Surrogate-model predictions

Formula & Space group & System & Functional & Remark & Result \\
\hline
SiC & P63mc & Cr migration by the vacancy mechanism, 4H, on C's site, paired with a vacancy of C, charge +1 & ML-predicted r2SCAN & - & migration barrier 5.4 eV \\
monoclinic HfO2 & P21/c & B on Hf's site next to S on O's site & ML-predicted HSE06 & shallow levels aren't counted & (+3/+1) transition level above the valence band 2.32 eV \\